A fitted model's guesses for possibly hypothetical materials (not first-principles results)

When C₁₂H₁₁IN₂O in P1̄ is calculated with ML-r²SCAN+rVV10 shifted to the HSE06 gap, the photon energy at which the direct absorption coefficient reaches 10 μm⁻¹ is 3.91 eV.
We ran ML-r²SCAN+rVV10 shifted to the HSE06 gap on PdO₂ (palladium oxide) in Cmce and found that its photon energy at which the direct absorption coefficient reaches 10 μm⁻¹ is 3.24 eV.
When Na₂Ra(CO₃)₂ in R3̄m is calculated with ML-r²SCAN shifted to the HSE06 gap, the photon energy at which the direct absorption coefficient reaches 10 μm⁻¹ is 7.84 eV.
When CsSnICl₂ in P2₁/m is calculated with ML-r²SCAN+rVV10 shifted to the HSE06 gap, the photon energy at which the direct absorption coefficient reaches 10 μm⁻¹ is 3.34 eV.
When SrAgTeF in P4/nmm is calculated with ML-r²SCAN shifted to the HSE06 gap, the photon energy at which the direct absorption coefficient reaches 10 μm⁻¹ is 3.43 eV.
When CrBr₂Cl in P4̄m2 is calculated with ML-r²SCAN+U+rVV10 shifted to the HSE06 gap, the photon energy at which the direct absorption coefficient reaches 10 μm⁻¹ is 3.21 eV.
When SrAu₂P₄ (strontium gold phosphide) in Fddd is calculated with ML-r²SCAN shifted to the HSE06 gap, the photon energy at which the direct absorption coefficient reaches 10 μm⁻¹ is 2.00 eV.
We ran ML-r²SCAN+rVV10 shifted to the HSE06 gap on Sc₃AgGeSe₇ in P6₃ and found that its photon energy at which the direct absorption coefficient reaches 10 μm⁻¹ is 2.61 eV.
When Ba₂LaFe₂ErO₈ in I4/mcm is calculated with ML-r²SCAN shifted to the HSE06 gap, the photon energy at which the direct absorption coefficient reaches 10 μm⁻¹ is 4.38 eV.
We ran ML-r²SCAN+rVV10 shifted to the HSE06 gap on ScPoAt in Pmmn and found that its photon energy at which the direct absorption coefficient reaches 10 μm⁻¹ is 1.89 eV.
We ran ML-r²SCAN+rVV10 shifted to the HSE06 gap on HfGeO₄ in Imma and found that its photon energy at which the direct absorption coefficient reaches 10 μm⁻¹ is 6.32 eV.
We ran ML-r²SCAN+rVV10 shifted to the HSE06 gap on C₂₄H₁₆O₄ in Pnn2 and found that its photon energy at which the direct absorption coefficient reaches 10 μm⁻¹ is 3.76 eV.